Surrogate-model predictions for materials that may not exist (not calculations).

Calculations on MnNbV3Mo3N5 (#12) with ML-r2SCAN meta-GGA yield a ρ(300 K) of 60 μΩ-cm. Calculations on CrFe2Cu3Ir15 (#1) with ML-r2SCAN meta-GGA yield a ρ(300 K) of 50 μΩ-cm. With ML-DFT (PBEsol), we obtain for BiRe2S6 (C2/c) a ρ(300 K) of 117 μΩ-cm. Calculations on Mn9Nb2Al4GeB8 (#149) with ML-r2SCAN meta-GGA yield a ρ(300 K) of 58 μΩ-cm. With ML-PBEsol + SOC, we obtain for Ti3Ir2Au (#8) a ρ(300 K) of 67 μΩ-cm. Calculations on SmPuTi2H2N6 (#174) with ML-r2SCAN meta-GGA yield a ρ(300 K) of 99 μΩ-cm. With ML-DFT (PBEsol), we obtain for GdGaO2 (#166) a ρ(300 K) of 33.5 μΩ-cm. Calculations on ZnZrTe2 (#129) with ML-DFT (PBEsol) yield a ρ(300 K) of 71 μΩ-cm. Calculations on Zr3Ti21Cr8C8 (C2221) with ML-r2SCAN meta-GGA yield a ρ(300 K) of 164 μΩ-cm. Calculations on ZrTe (#129) with ML-r2SCAN meta-GGA yield a ρ(300 K) of 92 μΩ-cm. With ML-r2SCAN meta-GGA, we obtain for Rh3ZnO (#221) a ρ(300 K) of 29.5 μΩ-cm. With ML-DFT (PBEsol), we obtain for SrIrO4 (#55) a ρ(300 K) of 93 μΩ-cm. Calculations on ScPd2Se (#225) with ML-r2SCAN meta-GGA yield a ρ(300 K) of 67 μΩ-cm. With ML-DFT (PBEsol), we obtain for Li3Cd (I4/mmm) a ρ(300 K) of 11.5 μΩ-cm. With ML-r2SCAN meta-GGA, we obtain for Zr5In4C4 (#164) a ρ(300 K) of 24.2 μΩ-cm. With ML-DFT (PBEsol), we obtain for LaThSiC (#118) a ρ(300 K) of 97 μΩ-cm.